# Estimates from a network trained on simulations for known or invented materials

Calculations on LuAgMg2S4 (space group Cmmm) with ML-r2SCAN yield a formation energy per atom of -1.56 eV per atom. With ML-r2SCAN, we obtain for Pd3TeO6 (space group Ia-3) an αV/3 at 300 K of 7.1 ×10⁻⁶ K⁻¹.